ML-r2SCAN+rVV10 gives hexagonal MoS2(0001) grown on Cu2HgSiTe4(001) (remark: this method failed a lab check) a work of separation W_sep of 0.32 J/m^2.

ML-HSE06 gives the (101) surface of Be3SiO5 (space group I4/mcm) (from the bulk band edges) an IP of 9.06 eV.

ML-r2SCAN predicts that InSbTe3 (space group R3m) has a predicted bandgap energy of 0.17 eV.

ML-r2SCAN predicts that Ti3Cu3Si (space group Fd-3m) has a bare plasma frequency ωpl of 1.84 eV.